Estimates for ideal, clean interfaces

{"compound": "P63/mmc Pt2B(0001) on Pbcn V2C(110)", "method": "surrogate r2SCAN+rVV10", "work of separation (WoS) [J/m^2]": 4.75}